Estimated by a model fitted to DFT

baddeleyite-type HfO2, substitutional fluorine impurity at the oxygen site complexed with a sodium interstitial
functional: ML-predicted DFT-HSE06
remark: shallow levels aren't counted
transition level above valence band (0/-1): 5.6 eV